These calculated values have been blurred a little, so none is exact

When Al in place of one Si atom in 3C-SiC is calculated with approximate HSE06 (remark: Al_Si(0) may not be converged), the transition level above valence band (0/-1) is 0.1 eV.
When aluminum at a gallium site next to hafnium on the gallium site in monoclinic Ga2O3 is calculated with approximate HSE06, the binding energy (positive if they attract) (Al_Ga(0) + Hf_Ga(+1) → Al_Ga–Hf_Ga(+1)) is 0.13 eV.
When Ge on Rh moving with a neighbouring V_Rh in Rh (space group Fm-3m) (fcc) is calculated with approximate r2SCAN, the rate-limiting migration barrier (in all three dimensions) is 1.72 eV.
When the 1NN complex of a single O vacancy with one C atom in place of a host O atom in bixbyite In2O3 (space group Ia-3) is calculated with approximate HSE06 (remark: C_O–v_O(+8) may not be converged; C_O–v_O(+6) may not be converged; the host may rearrange around C_O–v_O(+8)), the location of ε(+8/+6) above the valence band edge is 0.66 eV.
We ran approximate r2SCAN on the +2 state of interstitially diffusing Mg in Al2O3 (space group C2/m) (θ-phase) and found that its migration barrier (along [0 1 0]) is 0.93 eV.
When one C atom in place of a host N atom in the first coordination shell of a vacancy on the N sublattice in wurtzite AlN (space group P63mc) is calculated with approximate HSE06, the position of the +3/+2 level above the VBM is 0.26 eV.
When a complex of one Sc atom in place of a host Ga atom and a single H interstitial at nearest-neighbour separation in hexagonal GaN is calculated with approximate HSE06, the binding energy (positive if they attract) (Sc_Ga(0) + H_i(-1) → Sc_Ga–H_i(-1)) is 0.83 eV.
When the C_O-La_Hf complex in HfO2 (space group Pca21) is calculated with approximate HSE06 (remark: the host may rearrange around C_O–La_Hf(+5); C_O–La_Hf(+5) may not be converged), the (+5/+1) level measured from the valence band maximum is 2.98 eV.
We ran approximate HSE06 on Al occupying one Si site paired with F on the O sublattice at nearest-neighbour distance in α-quartz SiO2 and found that its fixed-charge binding energy (q = +1) is 0.97 eV.
We ran approximate HSE06 on a Cu atom at an interstitial site beside Ge replacing a Si atom in diamond cubic Si (space group Fd-3m) and found that its association energy for Ge_Si(0) + Cu_i(0) → Ge_Si–Cu_i(0) is -0.01 eV.
We ran approximate r2SCAN on In_Mg with a neighbouring V_Mg [-1] in MgO (rock-salt) and found that its energy barrier for diffusion (excluding formation) (in all three dimensions) is 2.54 eV.
When the first-neighbour pair formed by substitutional N on the O site and a vacancy on the O sublattice in rhombohedral LaAlO3 (space group R-3c) is calculated with approximate HSE06, the binding energy of the complex formed via N_O(-1) + v_O(0) → N_O–v_O(-1) is 0.14 eV.
We ran approximate HSE06 on a nearest-neighbor pair of a N_O substitution and substitutional Al on the Si sublattice in sinoite (Si2N2O) and found that its complex binding energy, Al_Si(-1) + N_O(-1) → Al_Si–N_O(-2) is -1.25 eV.
When diffusing Cu interstitials in charge state +1 in zircon, ZrSiO4 is calculated with approximate r2SCAN, the activation energy for migration (along [0 0 1]) is 0.42 eV.
When the nearest-neighbour pair of the C-on-Si substitution and substitutional As on the Si site in SiGe, ordered as zinc blende (the real alloy is random) is calculated with approximate HSE06 (remark: As_Si–C_Si(+1) can rearrange into a lower defect; C_Si(0) can rearrange into a lower defect), the binding energy at E_F = the conduction band's bottom is 0.12 eV.
We ran approximate HSE06 on Al on the Ge sublattice directly beside N at a site normally held by O in rutile GeO2 and found that its energy released by the reaction Al_Ge(-1) + N_O(-1) → Al_Ge–N_O(-2) is -0.93 eV.
When the Ga_Hf-Y_Zr complex in HfZrO4 (space group Pc) (an ordered alloy) is calculated with approximate HSE06 (remark: the host may rearrange around Ga_Hf–Y_Zr(+2); the host may rearrange around Ga_Hf(+1); the host may rearrange around Y_Zr(+1)), the stabilization energy of the pair in Ga_Hf(+1) + Y_Zr(+1) → Ga_Hf–Y_Zr(+2) is 0.71 eV.
We ran approximate HSE06 on O substituting for As adjacent to B occupying one Ga site in zinc-blende GaAs and found that its reaction energy gain for B_Ga(0) + O_As(+1) → B_Ga–O_As(+1) is 0.25 eV.
When the 0 state of Ta in interstitial configuration in BAs (zinc-blende, unpaired electrons: 1) is calculated with approximate r2SCAN, the migration barrier (in all three dimensions) is 2.95 eV.
When indium migration by the interstitial mechanism in SnO2 (space group P42/mnm) (rutile, charge +3) is calculated with approximate r2SCAN, the migration barrier (along [0 0 1]) is 0.48 eV.
We ran approximate HSE06 on a nearest-neighbor pair of a vacancy on the zinc site and tin substituting for indium in InGaZnO4 (space group P2/m) (an ordered alloy) (remark: the host may rearrange around Sn_In–v_Zn(+1); Sn_In–v_Zn can rearrange into a lower defect; the host may rearrange around v_Zn(0)) and found that its binding energy of the +1 complex is 0.26 eV.
We ran approximate HSE06 on the Cl interstitial with charge -1 in TiO2 (rutile) (remark: r2SCAN's barrier changed by +0.42 eV from the smaller supercell to the larger, so it may not be converged in the cell's size; In r2SCAN another form that isn't compact lies up to 0.5 eV below the one that the barrier counts from) and found that its activation energy for migration (in all three dimensions) is 1.64 eV.
We ran approximate HSE06 on a complex of Be at a B site and C in place of one B atom in h-BN (space group P63/mmc) and found that its complex binding energy, Be_B(-1) + C_B(0) → Be_B–C_B(-1) is 0.78 eV.
We ran approximate HSE06 on B on Be's site next to a vacancy of O in wurtzite BeO (remark: B_Be–v_O can rearrange into a lower defect) and found that its binding energy of the +3 complex is -1.54 eV.
We ran approximate HSE06 on boron substituting for silicon in hafnon, HfSiO4 and found that its energy of the 0/-1 transition below the conduction band bottom is 5.84 eV.
When a vacancy on the antimony site paired with a H_i interstitial in zinc-blende GaSb (space group F-43m) is calculated with approximate HSE06 (remark: v_Sb–H_i(-1) can rearrange into a lower defect; v_Sb–H_i(-3) can rearrange into a lower defect; v_Sb–H_i can rearrange into a lower defect; at or just beyond a band edge in HSE06), the location of ε(-1/-3) above the valence band edge is 0.9 eV.
When In vacancy in ZB InP is calculated with approximate HSE06 (remark: v_In(0) can rearrange into a lower defect; the host may rearrange around v_In(0); v_In can rearrange into a lower defect), the transition level below conduction band (0/-1) is 0.41 eV.
We ran approximate HSE06 on substitutional Mg on the Sc site next to a vacant O site in bixbyite Sc2O3 and found that its position of the +1/0 level above the VBM is 3.51 eV.
We ran approximate HSE06 on Cl on the S site next to a H atom at an interstitial site in 2H-WS2 (space group P63/mmc) and found that its fixed-charge binding energy for Cl_S(+1) + H_i(+1) → Cl_S–H_i(+2) is 0.01 eV.
When La replacing a Zr atom paired with Mg on the Zr site in monoclinic ZrO2 (space group P21/c) is calculated with approximate HSE06 (remark: the host may rearrange around La_Zr–Mg_Zr(0)), the binding energy in the neutral charge state is 0.65 eV.
When the first-neighbour pair formed by one Ga atom in place of a host Sn atom and a single N atom replacing O in litharge-type SnO is calculated with approximate HSE06, the complex binding energy, Ga_Sn(-1) + N_O(-1) → Ga_Sn–N_O(-2) is 0.04 eV.